Hf2N2Te in Immm | ML-r2SCAN meta-GGA | hole effective mass m$_h$*: 0.41 mₑ
LaAgMo$_2$O$_8$ in I$\bar{4}$ | ML-r2SCAN meta-GGA | hole effective mass m$_h$*: 6.4 mₑ
Ba$_8$ZrTi$_7$O$_{24}$ in I4mm | ML-r2SCAN+rVV10 | hole effective mass m$_h$*: 1.69 mₑ
MnW3(PO4)6 in R3 | ML-r2SCAN+U | hole effective mass m$_h$*: 14.3 mₑ
La3NbH20C6S2N2 in Cm | ML-r2SCAN+rVV10 | hole effective mass m$_h$*: 4.8 mₑ
Cs$_3$Ta(O$_2$)$_4$ in I$\bar{4}$2m | an ML model of a calculation of effective masses (r2SCAN on HSE06's structure, without spin-orbit coupling) | direction-averaged hole mass: 8.0 mₑ
MgZrSnO$_4$ in P$\bar{1}$ | ML-r2SCAN meta-GGA | hole effective mass m$_h$*: 1.02 mₑ
Tl$_3$U$_2$O$_7$ in I4/mmm | ML-r2SCAN meta-GGA | hole effective mass m$_h$*: 22.3 mₑ
Bi$_7$YO$_{12}$ in I2$_1$2$_1$2$_1$ | ML-r2SCAN meta-GGA | hole effective mass m$_h$*: 3.06 mₑ
NaAcSiSe$_4$ in P2$_1$/m | ML-r2SCAN+rVV10 | hole effective mass m$_h$*: 0.75 mₑ
NiMoO$_4$ in P2/m | ML-r2SCAN+U+rVV10 | hole effective mass m$_h$*: 2.74 mₑ
Mg$_3$In$_4$GeSeS$_6$ in P2$_1$/c | ML-r2SCAN meta-GGA | hole effective mass m$_h$*: 0.64 mₑ
K$_3$V(PO$_4$)$_2$ in P$\bar{3}$m1 | ML-r2SCAN+U | hole effective mass m$_h$*: 5.0 mₑ
K2NbSe2F3 in Pnma | ML-r2SCAN meta-GGA | hole effective mass m$_h$*: 2.10 mₑ
LiSb(PO$_4$)$_2$ in C2/m | ML-r2SCAN meta-GGA | hole effective mass m$_h$*: 2.54 mₑ
C$_{32}$H$_{28}$Br$_2$CuN$_4$ in P$\bar{1}$ | ML-r2SCAN+rVV10 | hole effective mass m$_h$*: 16.4 mₑ
Cs2Ca2PaSe6 in C2/m | ML-r2SCAN+rVV10 | hole effective mass m$_h$*: 6.4 mₑ
Nd$_2$LuO$_3$N in I4mm | ML-r2SCAN meta-GGA | hole effective mass m$_h$*: 0.82 mₑ
RbNaPrTaO$_5$ in P$\bar{1}$ | ML-r2SCAN meta-GGA | hole effective mass m$_h$*: 5.5 mₑ
YGaO$_3$ in C2/c | ML-r2SCAN meta-GGA | hole effective mass m$_h$*: 2.86 mₑ
NaY7Tl5Cl20F7 in Pmm2 | ML-r2SCAN+rVV10 | hole effective mass m$_h$*: 2.43 mₑ
Sr$_4$GeF$_4$ in C2/c | ML-r2SCAN meta-GGA | hole effective mass m$_h$*: 1.17 mₑ
C$_{12}$H$_8$N$_6$O$_2$Te$_2$ in P$\bar{1}$ | ML-r2SCAN+rVV10 | hole effective mass m$_h$*: 2.69 mₑ
Rb$_2$KRhF$_6$ in P$\bar{3}$m1 | ML-r2SCAN+rVV10 | hole effective mass m$_h$*: 34 mₑ